We used a machine-learned model to estimate what the named method would give for every value below; these are not calculations or measurements. Some random noise has been added.

Within ML-estimated HSE06, the binding energy (positive means attraction) for neutral pair from neutral constituents for a bismuth–nitrogen defect pair (BiGa–NO) in beta-Ga2O3 comes to 3.19 eV.
At the ML-estimated HSE06 level, the binding energy (positive if they attract) (between neutral defects) for Sb_O-As_Y in cubic Y2O3 (Ia-3) is 4.6 eV.
This section concerns the W-Au pair (W_i–Au_i) in zircon (ZrSiO4), whose Eb (positive = bound) for neutral pair from neutral constituents in ML-estimated HSE06 is 3.02 eV.
Property: E_bind for neutral pair from neutral constituents (positive = bound); system: Cl on O's site next to interstitial Fe in cubic Sc2O3 (Ia-3); ML-estimated HSE06 value: -0.8 eV.
With the ML-estimated HSE06 functional, the binding energy (positive if they attract) (between neutral defects) for a pair made of an In substitutional on Ga and a C substitutional on Ga (InGa–CGa) in beta-Ga2O3 (C2/m, No. 12) works out to 0.5 eV.
Entry for interstitial titanium complexed with an oxygen vacancy (Ti_i–V_O) in GaInO4Zn (P2/m, long-range-ordered alloy): ML-estimated HSE06 binding energy (positive if they attract) (between neutral defects) = 0.9 eV.
ML-estimated HSE06 | Sb on Se's site next to interstitial Al in zinc-blende ZnSe (F-43m) | binding energy Eb (positive = bound) for neutral defects | 3.3 eV
ML-estimated HSE06 | a vacancy of O next to Sr on Si's site in α-quartz SiO2 (P3221) | binding energy (positive if they attract) (between neutral defects) | 6.7 eV
Result for the (Bi_O–P_Ce) defect complex in ceria (CeO2), ML-estimated HSE06 level, binding energy of the complex for neutral pair from neutral constituents (isolated defects minus complex): 6.5 eV.
For reference, the ML-estimated HSE06 complex binding energy (sum of the two neutral formation energies minus that of the neutral pair) for a complex of substitutional rhenium on the Mo site and one scandium atom adsorbed on the sheet at nearest-neighbour separation in monolayer MoS2 is 1.57 eV.
Entry for the cobalt-on-W substitution paired with an adsorbed hydrogen atom at nearest-neighbour distance in monolayer WS2: ML-estimated HSE06 association energy (energy released on pairing, with all species neutral) = 2.5 eV.
For a La vacancy neighboring a Cu interstitial defect in hexagonal lanthanum oxide, we find the ML-estimated HSE06 E_bind (neutral defects, positive means attraction) to be about 5.97 eV.
ML-estimated HSE06 puts the association energy for neutral pair from neutral constituents (isolated defects minus complex) for Pd on N's site next to interstitial Fe in Si2N2O (Cmc21) at 3.3 eV.
